Estimates, from a fitted model

For each compound: ML-estimated lattice constant a [nm]; ML-estimated thermal conductivity k [W/(m K)]; ML-estimated shear modulus G [GPa]; ML-estimated Debye temperature [K]
GePtC2 (space group Fm-3m, no. 225): 0.4419, 24.5, 62, 327
lanthanum gold iodide (La2Au2I) (space group P6_3/mmc, no. 194): 0.4799, 7.6, 19, 155
barium niobium gallium sulfide (Ba2NbGaS6) (space group I4/m, no. 87): 0.913, 0.78, 24, 264
Cd0.96Cu0.04B2H8 (space group P4_2nm, no. 102): 0.902, 2.07, 7.5, 270
Ce-Al-Ir compound CeAlIr (space group F-43m, no. 216): 0.749, 3.16, 36, 211
gadolinium aluminum phosphide (Gd3AlP) (space group Pm-3m, no. 221): 0.5097, 5.1, 43, 263
Lu-Pt-In compound Lu4PtIn (space group F-43m, no. 216): 1.091, 7.1, 37, 195
PrAl0.73Si1.27 (space group I41/amd): 0.4309, 7.7, 51, 394
Ba4.9Tb0.1Si3 (space group P4/ncc): 0.926, 0.73, 14, 171
Na0.71Mg2.05Al4.62Si1.16Fe0.221Cu0.039O12 (space group P63/m): 0.941, 4.84, 77, 739
V4SnSe4S4 (space group F-43m, no. 216): 0.985, 1.83, 35, 291
barium sodium gold sulfide (Ba4NaAuS8) (space group I4/mmm, no. 139): 0.921, 0.70, 19, 218
hafnium copper molybdenum oxide (HfCuMo3O12) (space group P6_3/m, no. 176): 0.902, 2.29, 27, 318
yttrium tantalum silicide (Y2Ta3Si4) (space group P4_12_12, no. 92): 0.771, 7.7, 90, 391
SmMn2Si0.55Ge1.45 (space group I4/mmm, no. 139): 0.4062, 3.41, 64, 369
AuCu2In (space group Fm-3m): 0.5950, 96, 32, 211
molybdenum arsenide (MoAs) (space group P-6m2, no. 187): 0.3324, 40.0, 110, 448
potassium indium gallium telluride (KIn0.7Ga0.3Te2) (space group I4/mcm, no. 140): 0.913, 0.78, 12, 154
Ce-Sm compound Ce0.8Sm0.2 (space group Fm-3m, no. 225): 0.673, 7.7, 15, 138
Ca4H8SiBr4 (space group P-42_1c, no. 114): 0.896, 1.28, 15, 286
FMnSbSr (space group P4/nmm, no. 129): 0.4315, 3.34, 26, 252
Sr2Mn2Sb2O (space group P63/mmc): 0.4485, 2.11, 31, 252
calcium rhenium hydride (Ca3ReH7) (space group P6_3/mmc, no. 194): 0.687, 2.97, 36, 423
cerium gallium mercury sulfide (Ce3GaHgS7) (space group P6_3, no. 173): 1.057, 0.86, 27, 248
Nd-Ho compound Nd0.8Ho0.2 (space group R-3m, no. 166): 0.4087, 9.6, 18, 163
SiZnAu (space group F-43m): 0.5996, 51, 31, 244
Ti2As0.63S0.37C (space group P6_3/mmc, no. 194): 0.3243, 15.1, 110, 621
Al3CCl3 (space group I4_132, no. 214): 1.191, 2.20, 22, 353
Cu2P0.92CS0.08 (space group P63/mmc): 0.5530, 13.2, 34, 300
Na2SnH6Se6 (space group R-3, no. 148): 0.912, 1.00, 6.7, 170
LaInCu4 (space group F-43m): 0.694, 1.93, 40, 276
ErSi2Ni2Sb (space group I4/mmm): 0.5204, 12.0, 66, 381